Estimates, from a fitted model

ML-estimated fundamental gap [electron volts]
Lu0.2Pr0.8NO4 4.3
Y0.2La0.8H3 2.1
Al0.17Ga0.83Sb (F-43m) 0.9
Ba2CuWSe6 1.0
LaN4.98Li0.02Ge3 3.2
Si2.75Ge0.25N4 5.2
NaY(W2O5)2 1.1
BaPb2WO6 3.1